These calculated values have been blurred a little, so none is exact

approximate HSE06 gives substitutional beryllium on the gallium site adjacent to substitutional arsenic on the nitrogen site in wurtzite GaN (remark: As_N–Be_Ga can rearrange into a lower defect) a pair binding energy for As_N^0 + Be_Ga^0 -> (As_N–Be_Ga)^0 (isolated defects minus complex) of 1.51 eV. approximate HSE06 predicts that Ge on Al's site next to Ti on Al's site in alpha-Al2O3 in R-3c (remark: some electrons of Ge_Al–Ti_Al(-3) may be the host's own) has a pair binding energy for Ge_Al^2- + Ti_Al^- -> (Ge_Al–Ti_Al)^3- (isolated defects minus complex) of -0.22 eV. approximate HSE06 predicts that substitutional titanium on the hafnium site adjacent to substitutional silicon on the hafnium site in HfO2 in Pca2_1 has a pair binding energy for Si_Hf^+ + Ti_Hf^0 -> (Si_Hf–Ti_Hf)^+ (isolated defects minus complex) of 0.36 eV. approximate HSE06 gives substitutional zinc on the gallium site adjacent to substitutional indium on the gallium site in beta-Ga2O3 in C2/m a pair binding energy for In_Ga^0 + Zn_Ga^0 -> (In_Ga–Zn_Ga)^0 (isolated defects minus complex) of -0.26 eV. approximate HSE06 predicts that an oxygen monovacancy adjacent to an oxygen monovacancy in HfZrO4 in Pc (ordered alloy structure) has a pair binding energy for V_O^2+ + V_O^2+ -> (V_O–V_O)^4+ (isolated defects minus complex) of -0.14 eV. approximate HSE06 predicts that substitutional germanium on the silicon site adjacent to substitutional carbon on the silicon site in alpha-quartz SiO2 in P3_221 has a pair binding energy for C_Si^0 + Ge_Si^0 -> (C_Si–Ge_Si)^0 (isolated defects minus complex) of -0.21 eV. approximate HSE06 predicts that substitutional hafnium on the zirconium site adjacent to substitutional aluminum on the zirconium site in m-ZrO2 has a pair binding energy for neutral defects (isolated defects minus complex) of 0.17 eV. approximate HSE06 gives a silicon monovacancy adjacent to substitutional titanium on the silicon site in 4H-SiC (remark: Ti_Si–v_Si can rearrange into a lower defect; v_Si can rearrange into a lower defect) a pair binding energy for Ti_Si^0 + V_Si^2- -> (Ti_Si–V_Si)^2- (isolated defects minus complex) of 0.22 eV.